In place of calculations or measurements, all entries below give a machine-learned model's estimate of what the named method would yield. Some random noise has been added.

In this work, the Eb (neutral defects, positive if bound) for Pd incorporated on the Ge sublattice adjacent to vanadium incorporated on the Ge sublattice in zinc-blende Si₀.₅Ge₀.₅ (chemically ordered alloy) at the ML-HSE06 level is 1.1 eV.
The table lists the ML-HSE06 association energy (neutral defects, energy cost of separating the pair) for the Mo–B complex (Mo_{i}–B_{i}) in θ-Al2O3 as 3.3 eV.
Q: What is the ML-HSE06 pairing energy (neutral defects, positive if bound) for Zr on Cd's site next to interstitial H in zinc-blende CdTe (F-43m)? A: 1.74 eV.
The ML-HSE06 number for the pairing energy for neutral defects (positive = bound) of a pair made of Cu replacing Si and B at an interstitial site in zincblende SiGe (F$\bar{4}$3m, ordered alloy structure) is 1.91 eV.
For the In(101)/tetragonal zirconia-type HfO2(001) interface after the addition of F at a dose of 2.1e14 cm^-2 (remark: not checked against measurements), the relaxed interfacial work of separation at the ML-r2SCAN level of theory is 0.8 J m⁻².
